Estimates, from a fitted model

For each compound: ML-estimated volume per atom [Å^3]; ML-estimated total thermal conductivity [W/m·K]; ML-estimated bulk modulus K [GPa]
RbHPt2S4O16 = 13.55 2.4 28
RbBi4O6Cl = 19.86 1.0 34
Sc6AgSe2 = 21.1 4.4 77
Al0.41Co0.59O2H = 7.74 6.3 160
YPd8C4I2O3 (C2/c) = 17.06 4.0 66
Cs0.9Rb0.1BiF6 (cesium rubidium bismuth fluoride) = 18.67 1.1 10
Ni2Si5Cl4S2 = 20.2 3.9 36
HoAgCaO3 (holmium silver calcium oxide) = 15.51 2.9 110
Na2Cd3H4S3O16 (Cmc2_1) = 11.45 1.6 49
SrIn2N2 (strontium indium nitride) = 17.13 9 100
Na8B2O7 = 12.24 2.8 55
Li2HfH6O6 = 8.59 1.8 47
Sc0.92Zr0.08Al3 intermetallic (Pm-3m) = 17.29 74 90
Sr4Gd2N4O = 18.67 1.9 80
FeH5Se4O8 = 12.28 1.6 31
AlC5Cl3H5N = 14.78 2.1 9
SbS2ClF6 = 18.85 0.9 12
Sc0.95V0.05N0.83O0.15 = 11.48 12 200
Rb2LiMn(CN)6 = 17.93 1.7 24
CsCu4BP2O11 = 12.57 1.9 60
Sc2Si2Sr2O9 = 12.57 3.9 130
KCoSi5H3N8O2 = 11.67 4.2 79
CaPr2ZnS5 (calcium praseodymium zinc sulfide) = 22.0 1.1 68
CsTe2S6 (R-3m) = 28.9 0.8 15
Zn3Sn2Se2 (zinc tin selenide) (R-3m) = 23.6 10 50
Rb3InGe5H2O14 = 14.98 1.7 49
Zn2Co12P7 (zinc cobalt phosphide) = 11.48 3.1 190
LuIr0.97Ni0.03 intermetallic = 18.43 49 160
Sr2CoP2S8 (P2_1/c) = 23.0 1.2 37
CeMn2Nb2TlO10 = 12.73 1.6 130
S5SnGe = 25.3 2.0 18
LaFeNiO4 = 11.90 4.3 150